Read every value below as a machine-learned estimate of what the stated method would give, not as a calculation or measurement. Some random noise has been added.

ML-estimated HSE06 puts the interstitial trapping energy for the Ag_i defect added to a complex of one vacancy and one C on adjoining lattice sites in Si (remark: all defects neutral) at 4.8 eV.
The trap binding energy (last interstitial only, all species neutral, positive if trapped) that ML-estimated HSE06 assigns to germanium containing an interstitial Na atom attached to a cluster of four In substituted next to a vacancy is about 0.99 eV.
The defect-defect binding energy obtained with ML-estimated HSE06 for the Zr_i defect adjacent to the Cr_Si substitutional defect in Si (Fd-3m) (remark: all defects neutral) is about 2.6 eV.
The value we adopt for the ML-estimated HSE06 neutral complex binding energy of the 1NN complex of the Se-on-Ge substitution with Pd on the Ge sublattice in germanium is 2.21 eV.
If ML-estimated HSE06 is used for germanium with substitutional C on the Ge site sitting right next to interstitial Pd (remark: all defects neutral), the resulting binding energy is about 0.2 eV.
